Estimates, from a fitted model

V₀.₇₉Cr₀.₂₁ has an ML-estimated elastic constant C12 of 124 GPa.
BaCaNiF₆ exhibits an ML-estimated refractive index n of 1.46.
ML-estimated forbidden gap (Rb₂Sn₂Zn₃S₈): 2.96 eV
Product: KBaI₃
ML-estimated melting point: 885 kelvins
Product: Y₂CoScO₆
ML-estimated highest phonon frequency: 628 cm⁻¹
Does anyone have the ML-estimated high-frequency relative permittivity of Nb₀.₁₅₅Sn₀.₈₃Se₀.₂₅S₁.₇₅ handy?
It's 8.9.
Si₀.₇Ge₀.₃Se₂'s ML-estimated elastic constant C44 is 19.7 gigapascals.
Assume the ML-estimated band gap of BaGa₂SiSe₆ is 3.00 electron volts.